Machine-learning estimates, not calculations

ML-predicted r²SCAN+rVV10 gives cubic BaMoO3 (100) on rhombohedral Pt3Te4 (0001) a work of separation of 0.98 J/m2.
ML-predicted r²SCAN+rVV10 predicts that hexagonal ScB2 (0001) on cubic BaO (100) (remark: this method failed a lab check: work of separation) has a work of separation of 0.94 J/m2.
ML-predicted r²SCAN+rVV10 gives Be (0001)/antifluorite-structured Na2O (111) (remark: this method failed a lab check: a work of adhesion's change between two substrates) a work of separation of 0.6 J/m2.
ML-predicted r²SCAN+rVV10 gives La (111)/B-terminated aluminium diboride-structured TaB2 (0001) (remark: this method has passed no lab check, and failed one on pairs that react) a work of separation of 3.77 J/m2.
ML-predicted r²SCAN+rVV10 predicts that antiperovskite Ti3AlN (110) on cubic Lu2Ti2O7 (110) (remark: this method failed a lab check: work of separation) has a work of separation of 2.26 J/m2.
ML-predicted r²SCAN+rVV10 predicts that cubic CoSi2 (111) on L12 CuAu3 (111) has a work of separation of 2.45 J/m2.
ML-predicted r²SCAN+rVV10 gives Pm-3m ZrRu(110) on Pn-3m SiC2N4(110) (remark: this method failed a lab check: work of separation) a work of separation of 1.27 J/m2.
ML-predicted r²SCAN+rVV10 predicts that Chevrel-phase Mo3Te4 (10-11) on orthorhombic Sr2Sn (100) (remark: this method failed a lab check: work of separation) has a work of separation of 1.48 J/m2.
ML-predicted r²SCAN+rVV10 gives orthorhombic Ag3Sn (001) on fcc Co (111) a work of separation of 2.37 J/m2.
ML-predicted r²SCAN+rVV10 gives orthorhombic ScGe (001) on CsCl-type YbIn (100) a work of separation of 1.89 J/m2.
ML-predicted r²SCAN+rVV10 predicts that cubic LaCd (110) on CsCl-type YbIn (100) has a work of separation of 2.04 J/m2.
ML-predicted r²SCAN+rVV10 predicts that orthorhombic Gd3NbO7 (100) on monoclinic HfSe3 (10-1) has a work of separation of 0.9 J/m2.
ML-predicted r²SCAN+rVV10 predicts that hexagonal LiPd (10-11) on B2 PrMg (100) has a work of separation of 2.03 J/m2.
ML-predicted r²SCAN+rVV10 predicts that tetragonal SnO2 (110) on cubic PbTe (110) has a work of separation of 0.98 J/m2.
ML-predicted r²SCAN+rVV10 gives cubic ZrRu (110) on rhombohedral CuInO2 (01-12) (remark: this method failed a lab check: work of separation) a work of separation of 2.76 J/m2.
ML-predicted r²SCAN+rVV10 gives hexagonal Zn (10-10) on orthorhombic SrCaGe (001) (remark: this method failed a lab check: work of separation) a work of separation of 1.26 J/m2.
ML-predicted r²SCAN+rVV10 predicts that tetragonal TaMoN (001) on B20 PdGa (100) has a work of separation of 1.66 J/m2.
ML-predicted r²SCAN+rVV10 predicts that hexagonal C (0001) on cubic CdSe (110) (remark: this method failed a lab check: work of separation) has a work of separation of 0.25 J/m2.
ML-predicted r²SCAN+rVV10 predicts that P-3m1 BaMg2P2(10-11) on F-43m BN(110) has a work of separation of 0.66 J/m2.
ML-predicted r²SCAN+rVV10 gives Pnma SrRuO3(010) on Cc Cu2SnS3(010) (remark: this method failed a lab check: work of separation) a work of separation of 1.15 J/m2.
ML-predicted r²SCAN+rVV10 gives P63/mmc V2GaC(10-10) on I4/mmm BaO2(110) (remark: this method failed a lab check: work of separation) a work of separation of 0.45 J/m2.
ML-predicted r²SCAN+rVV10 predicts that P-3m1 Ta2C(01-11) on Pmmn Ag3Sn(100) has a work of separation of 2.31 J/m2.
ML-predicted r²SCAN+rVV10 predicts that fcc Al (111) on CsCl-type YbPd (111) has a work of separation of 3.06 J/m2.
ML-predicted r²SCAN+rVV10 predicts that cubic TlBr (100) on tetragonal Si3Ge (112) [diamond structure (110)] has a work of separation of 0.36 J/m2.
ML-predicted r²SCAN+rVV10 predicts that rock-salt GdSb (100) on cubic HfRu (100) has a work of separation of 3.46 J/m2.
ML-predicted r²SCAN+rVV10 gives cubic CuBr (110) on cubic ZnGa2O4 (100) a work of separation of 1.08 J/m2.
ML-predicted r²SCAN+rVV10 predicts that C49 ZrSi2 (021) on cubic HfRu (111) has a work of separation of 4.65 J/m2.
ML-predicted r²SCAN+rVV10 predicts that rock-salt ThSe (100) on cubic ScAl3 (111) has a work of separation of 1.54 J/m2.
ML-predicted r²SCAN+rVV10 predicts that cubic MgAg (111) on Heusler Co2MnGe (110) has a work of separation of 2.41 J/m2.
ML-predicted r²SCAN+rVV10 gives cubic Co2MnSi (111) on orthorhombic AuSn4 (001) a work of separation of 3.04 J/m2.
ML-predicted r²SCAN+rVV10 predicts that cubic TiIr3 (111) on cubic Co2MnSi (110) has a work of separation of 4.79 J/m2.
ML-predicted r²SCAN+rVV10 gives cubic Li3Sb (111) on trigonal MgBr2 (0001) a work of separation of 0.26 J/m2.